Crystal, Space group, Theory, Result
Sr3V2O8, "R-3, no. 148", ML-DFT-r2SCAN, mean lattice thermal conductivity with one isotope of each element at 300 K by the Boltzmann equation in r2SCAN 1.2 W/(m K)
HfTi2S3, "I41md, no. 109", ML-r2SCAN+rVV10, shear modulus 109 GPa